These calculated values have been blurred a little, so none is exact.

For the binding energy (positive if they attract) (Sc_Hf(-1) + Sn_Hf(0) → Sc_Hf–Sn_Hf(-1)) of Sc(Hf)–Sn(Hf) in baddeleyite-type hafnium oxide, approximate PBE0 yields 0.53 eV.
The binding energy (positive if they attract) (C_N(+1) + Mg_Al(-1) → C_N–Mg_Al(0)) for C(N)–Mg(Al) in 2H-aluminum nitride, according to approximate r²SCAN, is 1.14 eV.
Within approximate PBE0, the binding energy (positive if they attract) (N_O(+4) + N_O(+4) → N_O–N_O(+8)) for N on O's site next to N on O's site in hexagonal La2O3 (P-3m1) (remark: the host may rearrange around N_O–N_O(+8); N_O–N_O(+8) may not be converged; N_O(+4) may not be converged; a level of N_O–N_O may be missing) comes to about -0.7 eV.
What does approximate r²SCAN give for the binding energy (positive if they attract) (Cl_C(0) + H_i(-1) → Cl_C–H_i(-1)) of Cl(C)–Hᵢ in 4H-silicon carbide? about 0.7 eV.
We report the approximate r²SCAN binding energy (positive if they attract) (B_Al(0) + v_Al(0) → B_Al–v_Al(0)) for B on Al's site next to a vacancy of Al in wurtzite AlN (P63mc) (remark: B_Al–v_Al can rearrange into a lower defect; v_Al can rearrange into a lower defect) as 0.24 eV.
For La(Zr)–Ti(Zr) in monoclinic zirconia (#14), the approximate r²SCAN binding energy (positive if they attract) (La_Zr(0) + Ti_Zr(0) → La_Zr–Ti_Zr(0)) is about 0.51 eV.
System: Si(C)–Hᵢ in diamond (carbon) (remark: Si_C–H_i(0) is lower with its parts further apart); functional: approximate r²SCAN; binding energy (positive if they attract) (Si_C(0) + H_i(0) → Si_C–H_i(0)): -0.61 eV.
Question: For C(O)–Ca(Al) in α-alumina (remark: C_O–Ca_Al(+5) may not be converged; C_O(+6) may not be converged), what is the binding energy (positive if they attract) (Fermi level at the valence band's top) in approximate HSE06? Answer: about 3.0 eV.
Approximate PBE0 binding energy (positive if they attract) (Sb_Sn(+1) + Zn_Sn(0) → Sb_Sn–Zn_Sn(+1)) for Sb(Sn)–Zn(Sn) in rutile tin dioxide (#136): about -0.20 eV.
In the case of Cl on S's site next to F on S's site in 2H-MoS2 (P63/mmc), the binding energy (positive if they attract) (Cl_S(+1) + F_S(0) → Cl_S–F_S(+1)) from approximate r²SCAN is about 0.40 eV.
When Au on Si's site next to Sb on Si's site in diamond cubic Si (Fd-3m) is treated with approximate r²SCAN, the binding energy (positive if they attract) (Au_Si(-1) + Sb_Si(+1) → Au_Si–Sb_Si(0)) is about 0.42 eV.
When Na(Zn)–S(O) in wurtzite zinc oxide (#186) (remark: a level of Na_Zn may be missing) is treated with approximate r²SCAN, the binding energy (positive if they attract) (Na_Zn(-1) + S_O(0) → Na_Zn–S_O(-1)) is -0.07 eV.
